orthorhombic O₅RbSbSi in Pna2₁ by ML-DFT (r2SCAN) -> static dielectric constant 8.1
Sr4Te4IrPt3O24 in P1 by ML-r²SCAN and HSE06 -> static dielectric constant 10.0
trigonal CdGeIO₇ScTe in P312 by ML-DFT (r2SCAN) -> static dielectric constant 13.4
MgTi2O5 in Cmcm by ML-r²SCAN+U and HSE06 -> static dielectric constant 20.3
Sr3SnPd6Pb2S12 in I222 by ML-r²SCAN and r²SCAN+rVV10 -> static dielectric constant 26.5
orthorhombic F₃HgSe in P2₁2₁2₁ by ML-r²SCAN+U and HSE06 -> static dielectric constant 9.8
tetragonal NaCrF₆ (sodium chromium fluoride) in P4₂/mcm by ML-r²SCAN+U and HSE06 -> static dielectric constant 5.42
rhombohedral Li₈SnO₆ (lithium tin oxide) in R3̄ by ML-DFT (r2SCAN) -> static dielectric constant 10.1
BaSr3S4 in R3m by ML-r²SCAN and r²SCAN+rVV10 -> static dielectric constant 10.2
monoclinic Au₂K₆OS in Cc by ML-DFT (r2SCAN) -> static dielectric constant 9.2
Ag2CoSiS4 in Pc by ML-r²SCAN and HSE06 -> static dielectric constant 8.1
monoclinic Ca₄CsNb₅O₂₀W in C2 by ML-DFT (r2SCAN) -> static dielectric constant 28.4
monoclinic ZnNiAlO₄ (zinc nickel aluminum oxide) in C2/c by ML-r²SCAN+U and HSE06 -> static dielectric constant 9.9
tetragonal SrMn₂Sb₂ (strontium manganese antimonide) in I4/mmm by ML-r²SCAN+rVV10 and HSE06 -> static dielectric constant 22.5
monoclinic CuCdGaS₃ (copper cadmium gallium sulfide) in Cm by ML-DFT (r2SCAN) -> static dielectric constant 10.2
SrTi4O9 in P2/c by ML-r²SCAN+U and PBEsol+U -> static dielectric constant 37.3